Estimated by a model fitted to DFT

According to ML-predicted r2SCAN+rVV10, Re (0001) [P6_3/mmc]/ZrSi2 (021) [Cmcm] has a W_sep of 4.32 J m⁻².
At the ML-predicted r2SCAN+rVV10 level, HfGe2 (010) [Cmcm]/Ag2ZnSnS4 (103) [I-42m] (remark: this method failed a lab check: work of separation) shows a W_sep of 1.9 J m⁻².
According to ML-predicted r2SCAN+rVV10, Fm-3m Ni(111) on P63/mmc MoSe2(0001) (remark: this method failed a lab check: work of separation) has a W_sep of 1.46 J m⁻².
According to ML-predicted r2SCAN+rVV10, Hf (0001) [P6_3/mmc]/GaSb (111)A [F-43m] (remark: this method failed a lab check: work of separation) has a W_sep of 2.46 J m⁻².
At the ML-predicted r2SCAN+rVV10 level, Fm-3m DyH2(111) on Fm-3m LaP(100) (remark: this method failed a lab check: work of separation) shows a W_sep of 1.15 J m⁻².
At the ML-predicted r2SCAN+rVV10 level, Pm-3m YZn(100) on Im-3m Nb(100) shows a W_sep of 3.29 J m⁻².
At the ML-predicted r2SCAN+rVV10 level, Ir2Si (001) [Pnma]/ScSe (100) [Fm-3m] shows a W_sep of 2.75 J m⁻².
At the ML-predicted r2SCAN+rVV10 level, Mo2C (010) [Pbcn]/RuB2 (100) [Pmmn] shows a W_sep of 4.46 J m⁻².
At the ML-predicted r2SCAN+rVV10 level, VB2 (10-12) [P6/mmm]/ScAl3 (100) [Pm-3m] shows a W_sep of 4.08 J m⁻².
According to ML-predicted r2SCAN+rVV10, YB12 (111) [Fm-3m]/IrO2 (101) [P4_2/mnm] has a W_sep of 4.09 J m⁻².
At the ML-predicted r2SCAN+rVV10 level, Fm-3m SrO(100) on P21/c TaON(100) shows a W_sep of 0.99 J m⁻².
According to ML-predicted r2SCAN+rVV10, Pt (111) deposited on LaInO3 (010) (remark: this method failed a lab check: a work of adhesion's change between two substrates) has a W_sep of 1.99 J m⁻².
According to ML-predicted r2SCAN+rVV10, F-43m GaN(110) on R-3m Sr3V2O8(01-12) has a W_sep of 1.1 J m⁻².
According to ML-predicted r2SCAN+rVV10, TiRe (100) [Pm-3m]/YGe (111) [Cmcm] has a W_sep of 3.42 J m⁻².
According to ML-predicted r2SCAN+rVV10, Ta (110) [Im-3m]/CuFeO2 (01-12) [R-3m] (remark: this method failed a lab check: work of separation) has a W_sep of 3.01 J m⁻².
At the ML-predicted r2SCAN+rVV10 level, Fm-3m LaSe(100) on I41/a HfGeO4(001) (remark: this method failed a lab check: work of separation) shows a W_sep of 1.93 J m⁻².
According to ML-predicted r2SCAN+rVV10, Ta(110) on B-ended Ta2B(001) (CuAl2 structure) (remark: this method has passed no lab check, and failed one on pairs that react) has a W_sep of 5.44 J m⁻².
According to ML-predicted r2SCAN+rVV10, IrGe4 (0001) [P3_121]/ZnTe (110) [F-43m] (remark: this method failed a lab check: work of separation) has a W_sep of 0.8 J m⁻².
According to ML-predicted r2SCAN+rVV10, Ta (110) [Im-3m]/PbSe (100) [Fm-3m] (remark: this method failed a lab check: work of separation) has a W_sep of 2.6 J m⁻².
At the ML-predicted r2SCAN+rVV10 level, Ti4O5 (001) [I4/m]/BaCl2 (100) [Pnma] (remark: this method failed a lab check: work of separation) shows a W_sep of 0.61 J m⁻².
According to ML-predicted r2SCAN+rVV10, ScGe (001) [Cmcm]/FeP2 (001) [Pnnm] (remark: this method failed a lab check: work of separation) has a W_sep of 2.69 J m⁻².
At the ML-predicted r2SCAN+rVV10 level, YRh2 (110) [Fd-3m]/MgSc2S4 (110) [Fd-3m] (remark: this method failed a lab check: work of separation) shows a W_sep of 2.2 J m⁻².
According to ML-predicted r2SCAN+rVV10, CuAu3 (110) [Pm-3m]/TaN (10-11) [P-6m2] has a W_sep of 3.5 J m⁻².
At the ML-predicted r2SCAN+rVV10 level, Pna21 BeSiN2(100) on Cmc21 Al4CO4(010) shows a W_sep of 2.29 J m⁻².
According to ML-predicted r2SCAN+rVV10, Na (110) deposited on KCl (110) (remark: this method failed a lab check: a work of adhesion's change between two substrates) has a W_sep of 0.29 J m⁻².
At the ML-predicted r2SCAN+rVV10 level, ScNiBi (100) [F-43m]/DyNiSb (100) [F-43m] shows a W_sep of 2.85 J m⁻².
According to ML-predicted r2SCAN+rVV10, ScNiSb (110) [F-43m]/ZnS (110) [F-43m] has a W_sep of 1.1 J m⁻².
At the ML-predicted r2SCAN+rVV10 level, I-43m Li3NbO4(100) on Pnnm RuP2(101) shows a W_sep of 0.83 J m⁻².
At the ML-predicted r2SCAN+rVV10 level, CrB4 (101) [Pnnm]/Hf5Ge3 (10-10) [P6_3/mcm] shows a W_sep of 4.21 J m⁻².
At the ML-predicted r2SCAN+rVV10 level, P4/mmm TaRu(110) on P4/nmm CaHCl(001) (remark: this method failed a lab check: work of separation) shows a W_sep of 0.51 J m⁻².
At the ML-predicted r2SCAN+rVV10 level, Mo (100) [Im-3m]/Li3Sb (110) [Fm-3m] (remark: this method failed a lab check: work of separation) shows a W_sep of 1.77 J m⁻².
According to ML-predicted r2SCAN+rVV10, CoGa3 (001) [P4_2/mnm]/ScAuSn (100) [F-43m] (remark: this method failed a lab check: work of separation) has a W_sep of 2.65 J m⁻².